Calculated results with some random noise added

## diamond (C), divacancy (V2) (V_C–V_C)
approximate HSE06 results
pair binding energy (E_F at the CBM, energy cost of separating the pair): 2.08 eV

## wurtzite AlN, N monovacancy paired with a Ge atom occupying an Al lattice site (V_N–Ge_Al)
approximate HSE06 results
E(2-/0) - E_VBM: 4.91 eV

## 4H-SiC, F interstitial paired with a P atom occupying a C lattice site (F_i–P_C)
approximate HSE06 results
pair binding energy (neutral defects, energy cost of separating the pair): 3.86 eV

## tetragonal SnO, K atom occupying a Sn lattice site paired with a Ga atom occupying a Sn lattice site (K_Sn–Ga_Sn)
approximate HSE06 results
pair binding energy (Ga_Sn (q = +1) + K_Sn (q = -1) -> (Ga_Sn–K_Sn) (q = 0), energy cost of separating the pair): 0.13 eV

## CuAu-I ordered InGaAs2 (P-4m2), Te on As's site next to a vacancy of Ga, an ordered alloy
approximate HSE06 results
E(2-/-) - E_VBM: 0.34 eV

## monoclinic HfO2, W atom occupying a Hf lattice site paired with a Ca atom occupying a Hf lattice site (W_Hf–Ca_Hf)
approximate HSE06 results
E(2-/-) - E_VBM: 3.85 eV

## hafnon (HfSiO4), O monovacancy paired with a P atom occupying a Si lattice site (V_O–P_Si)
approximate HSE06 results
pair binding energy (P_Si (q = +1) + V_O (q = 0) -> (P_Si–V_O) (q = +1), energy cost of separating the pair): 1.08 eV

## bulk 2H-WSe2, vacancy-mediated O diffusion on the Se sublattice, neutral charge state
approximate r²SCAN results
barrier to migration along the (0 0 1) plane: 3.23 eV

## diamond-cubic Ge, H interstitial paired with substitutional Si (H_i–Si_Ge)
approximate HSE06 results
pair binding energy (neutral defects, energy cost of separating the pair): 0.72 eV

## monoclinic Hf1 O4 Zr1 (Pc), O self-interstitial paired with a Ta atom occupying a Hf lattice site (O_i–Ta_Hf), ordered alloy
approximate HSE06 results
remark: the host may rearrange around Ta_Hf–O_i(0)
pair binding energy (neutral defects, energy cost of separating the pair): 1.73 eV

## monoclinic ZrO2 (P21/c), Ta on Zr's site next to a vacancy of O
approximate HSE06 results
pair binding energy (Ta_Zr (q = +1) + V_O (q = +1) -> (Ta_Zr–V_O) (q = +2), energy cost of separating the pair): -0.18 eV

## low quartz (SiO2), Mg atom occupying a Si lattice site paired with a C atom occupying a Si lattice site (Mg_Si–C_Si)
approximate HSE06 results
remark: C_Si–Mg_Si can rearrange into a lower defect; the host may rearrange around Mg_Si(0)
pair binding energy (neutral defects, energy cost of separating the pair): 1.95 eV

## β-Ga2O3 (C2/m), N atom occupying an O lattice site paired with a Hf atom occupying a Ga lattice site (N_O–Hf_Ga)
approximate HSE06 results
pair binding energy (Hf_Ga (q = +1) + N_O (q = -1) -> (Hf_Ga–N_O) (q = 0), energy cost of separating the pair): 0.87 eV

## h-BN, N antisite on the B site paired with a N antisite on the B site (N_B–N_B)
approximate HSE06 results
E(0/+) - E_VBM: 1.92 eV

## rutile SnO2 (P42/mnm), Si on Sn's site
approximate HSE06 results
E(0/+) - E_VBM: 0.3 eV

## wurtzite GaN (P63mc), Ge on Ga's site next to interstitial F
approximate HSE06 results
remark: F_i can rearrange into a lower defect
pair binding energy (Ge_Ga (q = +1) + F_i (q = +1) -> (Ge_Ga–F_i) (q = +2), energy cost of separating the pair): -0.35 eV

## periclase (MgO), B atom occupying a Mg lattice site paired with a B atom occupying a Mg lattice site (B_Mg–B_Mg)
approximate HSE06 results
pair binding energy (B_Mg (q = +1) + B_Mg (q = +1) -> (B_Mg–B_Mg) (q = +2), energy cost of separating the pair): 1.19 eV

## beta-Si3N4 (P63/m), Al on Si's site next to Si on N's site
approximate HSE06 results
pair binding energy (E_F at the CBM, energy cost of separating the pair): -1.08 eV

## monoclinic Ga1 In1 O4 Zn1 (P2/m), Sn atom occupying a Ga lattice site paired with a N atom occupying an O lattice site (Sn_Ga–N_O), ordered alloy
approximate HSE06 results
E(0/+) - E_VBM: 1.59 eV

## diamond cubic Si, substitutional Zn paired with substitutional S (Zn_Si–S_Si)
approximate HSE06 results
pair binding energy (E_F at midgap, energy cost of separating the pair): 2.42 eV

## cubic CaF2, F monovacancy paired with an Y atom occupying a Ca lattice site (V_F–Y_Ca)
approximate HSE06 results
pair binding energy (neutral defects, energy cost of separating the pair): 1.29 eV

## α-Al2O3 (R-3c), Y atom occupying an Al lattice site paired with an Y atom occupying an Al lattice site (Y_Al–Y_Al)
approximate HSE06 results
pair binding energy (Y_Al (q = 0) + Y_Al (q = +1) -> (Y_Al–Y_Al) (q = +1), energy cost of separating the pair): 0.17 eV

## wurtzite ZnO, Pd hopping between interstitial positions, neutral charge state
approximate r²SCAN results
3D migration barrier: 1.42 eV

## C-type Y2O3, H interstitial paired with a Ca atom occupying an Y lattice site (H_i–Ca_Y)
approximate HSE06 results
pair binding energy (Ca_Y (q = 0) + H_i (q = +1) -> (Ca_Y–H_i) (q = +1), energy cost of separating the pair): 0.17 eV